- tetragonal ordered ScSi₀.₇₅Ge₀.₂₅ in P4/mmm, tetragonal: ML-DFT-r2SCAN R(550 nm) 50.6 %
- monoclinic La₃Ag₄Mg₄ in Pm, monoclinic: ML-DFT-r2SCAN bandwidth of hyperbolic dispersion 0.000 eV
- hexagonal ZrFe₆N₄ in P6̄m2, hexagonal: ML-DFT-r2SCAN density of states at the Fermi level 0.385 per eV per atom
- orthorhombic HfGe₃Ni₂ in Fmm2, orthorhombic: ML-DFT-r2SCAN ρλ along the most favorable axis 12.7 ×10⁻¹⁶ Ω m²